Estimated by a model fitted to DFT

tetragonal VNi₃(112) with a L12 Ni₃Si(111) overlayer; ML-estimated r²SCAN+rVV10; interface separation energy 5.26 J/m2
cubic PtSn₂(110) with a cubic SrTl(110) overlayer; ML-estimated r²SCAN+rVV10; interface separation energy 1.47 J/m2
3C-Ag(110) with a P-Ti₃AlC(110) overlayer; ML-estimated r²SCAN+rVV10; interface separation energy 3.88 J/m2
Ba(110)–C49-structured TiSi₂(111) interface; ML-estimated r²SCAN+rVV10 (remark: this method has passed no lab check, and failed one on pairs that react); work of interfacial separation per unit area 1.94 J/m2
AgMg(110)–TiB(210) interface; ML-estimated r²SCAN+rVV10 (remark: this method has passed no lab check, and failed one on pairs that react); work of interfacial separation per unit area 2.37 J/m2
rhombohedral KLaTe₂(0001) with a trigonal Li₂CeP₂(0001) overlayer; ML-estimated r²SCAN+rVV10; interface separation energy 0.24 J/m2
Pm-3m BaNbO3(100) on Pn-3m SiC2N4(100); ML-estimated r²SCAN+rVV10 (remark: this method failed a lab check: work of separation); interface separation energy 1.6 J/m2
hexagonal WSe₂(0001) with a monoclinic Ag₂SiS₃(101̄) overlayer; ML-estimated r²SCAN+rVV10; interface separation energy 0.26 J/m2
tetragonal PdHg(110) with a cubic RuAl(111) overlayer; ML-estimated r²SCAN+rVV10; interface separation energy 2.85 J/m2
P6222 TaGe2(10-10) on P4/nmm Ba2OTe(001); ML-estimated r²SCAN+rVV10 (remark: this method failed a lab check: work of separation); interface separation energy 1.05 J/m2
P21/m TaSe3(10-2) on Fm-3m Pb(110); ML-estimated r²SCAN+rVV10; interface separation energy 0.7 J/m2
cubic LaSn₃(100) with a monoclinic Pd₇Se₂(101̄) overlayer; ML-estimated r²SCAN+rVV10; interface separation energy 2.56 J/m2
Pm-3m TbMg(110) on Fm-3m Ir(110); ML-estimated r²SCAN+rVV10; interface separation energy 4.69 J/m2
orthorhombic Rb₂PtS₂(011) with a tetragonal HfH₂(101) overlayer; ML-estimated r²SCAN+rVV10 (remark: this method failed a lab check: work of separation); interface separation energy 0.45 J/m2
body-centered cubic V(100) with a tetragonal WB(112) overlayer; ML-estimated r²SCAN+rVV10; interface separation energy 5.32 J/m2
cubic Nb₃Sn(100) with a L12 ScRh₃(100) overlayer; ML-estimated r²SCAN+rVV10; interface separation energy 5.08 J/m2